A fitted model's guesses for possibly hypothetical materials (not calculations):

With ML-r2SCAN meta-GGA, we obtain for amorphous Zr67B23Co10 (remark: a learned potential made the glass; the modulus is about 15% above a fully relaxed glass's) an E-modulus of 97 GPa.
With ML-r²SCAN+rVV10, we obtain for amorphous Bi54Ge46 oxide (remark: a learned potential made the glass) an E-modulus of 52 GPa.